A fitted model's guesses for known or invented materials:

Within ML-r²SCAN+rVV10, the (112) face of Zr₃Zn₆Cr₂Sn₁₂Mo (No. 123) is found to have a specific surface energy of 0.94 J m-2.